Estimates, from a fitted model

Columns: ML-estimated energy gap [eV]; ML-estimated thermal conductivity κ [W/(m K)]; ML-estimated Debye temperature θ_D [kelvins]
SnF0.2O1.8: 3.98 16.6 490
sodium rubidium iodide (Na0.95Rb0.05I): 5.70 1.24 160
Cd0.14Hg0.86Se: 0.56 0.75 150
calcium barium fluoride (Ca0.2Ba0.8F2): 10.29 2.58 310
HoSbO4: 4.30 5.3 420
Cu1.95Zn1.1Sn0.912Ge0.048Se4: 1.03 3.39 250
Tl3SbTe3: 0.71 0.343 100
neodymium cadmium selenide (Nd2CdSe4): 1.81 1.53 200
AlP0.36Sb0.64: 1.71 17.2 340
AgInGe0.95Si0.05S4: 2.61 0.84 220
Sr2MnGe2Se6O: 2.41 0.87 210
cesium barium vanadium oxide (CsBa2V3O10): 2.88 1.30 260
rubidium rhenium hydride (Rb2ReH9) (space group P-62m): 5.52 1.59 200
Y0.9Gd0.1ZnO3: 4.07 4.20 460
GeNCl: 4.19 9.2 300
sodium zinc phosphide (Na4ZnP2) (space group R-3m): 1.67 2.35 290
iron vanadium oxide (Fe0.05V1.95O3): 0.63 6.0 590
Mg3PdS4: 1.77 3.23 370
BeMn(AsO4)2: 2.51 5.4 430
NaInS0.8Se1.2: 2.54 1.37 250
beryllium cadmium telluride (Be0.99Cd0.01Te): 2.87 36.1 330
sodium calcium cobalt fluoride (NaCaCoF6): 3.37 2.48 380
europium manganese cobalt oxide (EuMn3Co4O12): 1.09 3.94 510
AgTe2S2IO5: 2.64 1.03 180
lithium lanthanum selenide (LiLaSe2): 2.56 1.71 240
indium aluminum telluride (In0.8343Al0.0927Te) (space group Fm-3m): 0.65 1.40 150
AsGePt: 0.71 8.9 340
MnAsSe: 1.26 5.0 240
La0.93Ce0.07P3O9: 7.81 3.14 410
P0.6As0.4O1.87: 5.47 2.78 330
KZnAsSe4: 1.93 1.02 170
Dy3CoGa0.94Fe0.06S7: 1.50 1.40 290